Estimated by a model fitted to DFT

Q: What does ML-predicted r²SCAN+rVV10 give for hexagonal Pt2Si3(0001) on rhombohedral RbLaO2(0001) (remark: this method failed a lab check: work of separation)?
A: The work of separation (WoS) is 0.46 J/m².

Q: What does ML-predicted r²SCAN+rVV10 give for Fm-3m La(100) on I4/mcm Ta2B(001)?
A: The work of separation (WoS) is 2.96 J/m².

Q: What does ML-predicted r²SCAN+rVV10 give for the interface between Li(110) and Fe2P-structured Pd2Si(0001) (remark: this method has passed no lab check, and failed one on pairs that react)?
A: The interfacial cleavage energy is 2.31 J/m².

Task: estimate the ML-predicted r²SCAN+rVV10 result for P4/mmm CoPt(101) on P21/m V2O5(001) (remark: this method failed a lab check: work of separation).
Answer: work of separation (WoS) 1.02 J/m²